- ZnSb2O6 (101)/GaF3 (01-12) stack: ML-r2SCAN+rVV10 with HSE06 band edges ΔEv (film relative to the substrate) 2.55 eV
- R-3m SrCN2(01-12) on C2221 BaNb2O6(010): ML-r2SCAN+rVV10 with HSE06 band edges ΔEv (film relative to the substrate) 1.88 eV
- Sr3P4 (110)/cubic ZrO2 (111) stack: ML-r2SCAN+rVV10 with HSE06 band edges ΔEv (film relative to the substrate) 3.44 eV
- TiO2 (100) [P42/mnm]/BaMg2Sb2 (0001) stack, coincidence cell 2: ML-r2SCAN+rVV10 with HSE06 band edges ΔEv (film relative to the substrate) -3.07 eV
- Fd-3m Mg2GeO4(110) on P212121 Rb2S5(001): ML-r2SCAN+rVV10 with HSE06 band edges ΔEv (film relative to the substrate) -2.34 eV
- P63mc MgTe(10-10) on I-42d CuPN2(100): ML-r2SCAN+rVV10 with HSE06 band edges ΔEv (film relative to the substrate) 0.30 eV
- KCl (100)/Y2SiO5 (11-1) stack: ML-r2SCAN+rVV10 with HSE06 band edges ΔEv (film relative to the substrate) -0.69 eV
- F-43m BeS(111)B on P63/mmc BaAgP(10-12): ML-r2SCAN+rVV10 with HSE06 band edges ΔEv (film relative to the substrate) -2.32 eV
- Bi2MoO6 (100)/LiF (100) stack: ML-r2SCAN+rVV10 with HSE06 band edges ΔEv (film relative to the substrate) 2.39 eV
- Ca5P3O12F (0001)/SnO2 (100) stack: ML-r2SCAN+rVV10 with HSE06 band edges ΔEv (film relative to the substrate) 0.33 eV
- BaCO3 (101)/BiOCl (001) stack: ML-r2SCAN+rVV10 with HSE06 band edges ΔEv (film relative to the substrate) 1.74 eV
- CsPbF3 (100)/hexagonal CdSe (10-10) stack: ML-r2SCAN+rVV10 with HSE06 band edges ΔEv (film relative to the substrate) 0.07 eV
- Li2S (110)/Ga2AsP (112) [zincblende (110)] stack, coincidence cell 2: ML-r2SCAN+rVV10 with HSE06 band edges ΔEv (film relative to the substrate) -2.15 eV
- AlInP2 (112) [zincblende (110)]/RbDyO2 (10-14) stack, coincidence cell 2: ML-r2SCAN+rVV10 with HSE06 band edges (remark: 4f levels left out) ΔEv (film relative to the substrate) 1.30 eV
- P42/mnm MgF2(101) on Pnma SnS(100): ML-r2SCAN+rVV10 with HSE06 band edges ΔEv (film relative to the substrate) -5.90 eV
- Cs2S (001)/hexagonal MoS2 (0001) stack: ML-r2SCAN+rVV10 with HSE06 band edges ΔEv (film relative to the substrate) 0.74 eV
- Sr4P2O (110)/hexagonal BN (0001) stack, coincidence cell 2: ML-r2SCAN+rVV10 with HSE06 band edges ΔEv (film relative to the substrate) 4.19 eV
- NaF (100)/SrAgP (0001) stack: ML-r2SCAN+rVV10 with HSE06 band edges ΔEv (film relative to the substrate) -7.00 eV
- P21/m ZrS3(001) on C2/m Al2O3(100): ML-r2SCAN+rVV10 with HSE06 band edges ΔEv (film relative to the substrate) 1.04 eV
- OsP2 (010)/MgTiO3 (0001) stack: ML-r2SCAN+rVV10 with HSE06 band edges ΔEv (film relative to the substrate) 0.81 eV
- BP (111)B/AlGa3N4 (010) [wurtzite (11-20)] stack: ML-r2SCAN+rVV10 with HSE06 band edges ΔEv (film relative to the substrate) 2.03 eV
- Ho2O3 (110)/AlSb (110) stack: ML-r2SCAN+rVV10 with HSE06 band edges (remark: 4f levels left out) ΔEv (film relative to the substrate) -2.95 eV
- BaSi2O5 (100)/K2SnCl6 (100) stack: ML-r2SCAN+rVV10 with HSE06 band edges ΔEv (film relative to the substrate) 0.49 eV
- MgSc2S4 (100)/Sb2Te3 (0001) stack: ML-r2SCAN+rVV10 with HSE06 band edges ΔEv (film relative to the substrate) -2.01 eV
- GaSb (110)/BeSe (100) stack: ML-r2SCAN+rVV10 with HSE06 band edges ΔEv (film relative to the substrate) 1.36 eV
- BiPO4 (0001)/SrH2 (100) stack: ML-r2SCAN+rVV10 with HSE06 band edges ΔEv (film relative to the substrate) -1.75 eV
- cubic ZnS (110)/Si (110) stack, coincidence cell 3: ML-r2SCAN+rVV10 with HSE06 band edges ΔEv (film relative to the substrate) -1.70 eV
- R-3m CuGaO2(01-12) on Fm-3m Mg2Sn(111): ML-r2SCAN+rVV10 with HSE06 band edges ΔEv (film relative to the substrate) -2.21 eV
- CdCl2 (0001)/ZnO (0001)A stack, coincidence cell 2: ML-r2SCAN+rVV10 with HSE06 band edges ΔEv (film relative to the substrate) -1.49 eV
- MnF2 (100)/Si2CN4 (100) stack: ML-r2SCAN+rVV10 with HSE06 band edges ΔEv (film relative to the substrate) 0.31 eV
- ZnGa2O4 (111)/CdAs2 (100) stack: ML-r2SCAN+rVV10 with HSE06 band edges ΔEv (film relative to the substrate) -2.52 eV
- P-43m Cu3TaS4(110) on Pmc21 AlInN2(010) [wurtzite (10-10)]: ML-r2SCAN+rVV10 with HSE06 band edges ΔEv (film relative to the substrate) 0.44 eV